| compound | space group | case | theory | remark | result |
|---|---|---|---|---|---|
| tetragonal SnCuLaTe | P4/nmm | - | ML-r2SCAN | - | estimated electronic band gap 0.00 eV |
| orthorhombic AlAgSiO₄ | I2₁2₁2₁ | - | ML-r2SCAN+rVV10 | - | effective mass of electrons 0.49 m_e |
| (130)-oriented orthorhombic Ti₄Y₃Si₄ surface | Immm | - | ML-r2SCAN | - | electron work function 3.58 eV |
| Sr2LaSbO6 | Cm | - | ML-r2SCAN and HSE06 | - | electronic dielectric constant 3.57 |
| monoclinic AuKAsS₃ | C2/m | - | ML-r2SCAN+rVV10 | without LO-TO splitting | highest Γ-point phonon frequency 440 cm⁻¹ |
| SrRuC8O19 | I212121 | - | ML-r2SCAN+rVV10 | - | rigidity modulus 14.0 GPa |
| monoclinic Zr₁₀Fe₄Lu₅N₂₀ | C2/m | - | ML-r2SCAN | - | rigidity modulus 124 GPa |
| tetragonal ZrOTe | P4/nmm | - | ML-r2SCAN+rVV10 | - | effective mass of electrons 1.07 m_e |
| Mg3Al2Se6 | R3 | (10-10) surface | ML-r2SCAN | - | surface energy 0.48 J m-2 |
| LiAs | P42/mnm | As vacancy | ML-DD-RSH-CAM | further charges may be stable | donor level (+/0) above E_v 0.84 eV |
| monoclinic Th₃Ba₃Rb₂Cs₄Se₁₂ | Cc | - | ML-r2SCAN+rVV10 | - | heat of formation -1.95 eV per atom |
| a-Fe₀.₇₅Zr₀.₁₁B₀.₁₄ | - | - | ML-r2SCAN | a learned potential made the glass | formation energy per atom (E_form) 0.02 eV per atom |